Estimates, from a fitted model

ML-estimated Debye temperature Θ_D [kelvins]
FeGeRuV: 424
Co0.85Ni0.15: 454
GaGe2Ru2: 392
Sn0.8Ge0.2: 214
La2.5Te0.5Ni2P2.9B2 [I4/mmm]: 333
H6Li2SZn: 382
Cr1.68Fe0.32As: 359
Ba7Hf3: 112
CuNbS2: 309
Hf2P7Ru12: 393
SnO4: 388
CoNiPdPt: 314
NdAl4RhGe2: 375
Na2Pd3Se4: 187
NdNi2P2 [I4/mmm]: 411
AgIn3La: 213